| Formula | Space group | System | Method | Remark | Result |
|---|---|---|---|---|---|
| ErMg(100) grown on B4C(010) | - | - | ML-r2SCAN+rVV10 | this method failed a lab check | ideal work of separation 4.2 J/m² |
| Zn3WO6 | I-42m | Cl replacing O | ML-r2SCAN with HSE06 band edges | further charges may be stable | donor level (0/+) above Ev 3.3 eV |
| Sn | R-3m | dilute Rh solute | ML-r2SCAN+rVV10 | - | solution enthalpy referenced to the pure solute element 0.3 eV |
| Rb6O2Se | P31m | Se and Rb on each other's sites, charge: 0 | ML-DFT-r2SCAN | - | antisite pair formation energy (nearby sites) 3.3 eV |
| AlH(0001) slab | R-3m | - | ML-r2SCAN+D4 | - | workfunction 4.2 eV |
| Pb(001) on LaPO4(001) (monazite structure) | - | - | ML-r2SCAN+rVV10 | this method failed a lab check | ideal work of separation 0.4 J/m² |
| CsKBr2 | Cmcm | - | ML-r2SCAN+rVV10 | - | estimated E_gap 4.8 eV |
| double perovskite Sr2ZnUO6(111) slab | - | - | ML-DFT-r2SCAN | - | surface energy γ 0.9 J/m² |
| GeAl7V8O31F | P1 | - | ML-DFT-r2SCAN | - | compression modulus 88 GPa |
| Sn2PdAl | P-3m1 | - | ML-DFT-r2SCAN | - | average linear thermal expansion coefficient at 300 K 14 ppm/K |
| 44.4Al2O3–38.7CaO–16.9B2O3 glass (mol%) | - | - | ML-r2SCAN+rVV10 | a learned potential made the glass | density 2.8 g/cc |
| Sc2NbC3(100) slab | Immm | - | ML-DFT-r2SCAN | - | workfunction 4.0 eV |
| AlSbO4 (aluminium antimonate) | Cmmm | (010) surface plane | ML-DFT-r2SCAN | - | valence band maximum below the vacuum level 8.1 eV |
| Ba2V3O8(31-1) slab | C2/m | from the bulk band edges | ML-r2SCAN+U | - | valence band maximum below the vacuum level 4.4 eV |
| amorphous Ge21Ta14Se65 | - | - | ML-r2SCAN+rVV10 | a learned potential made the glass | density 5.2 g/cc |
| ordered Ba1.5Ca0.5CuSe3 | Cm | - | ML-DFT-HSE06 | - | estimated E_gap 0.0 eV |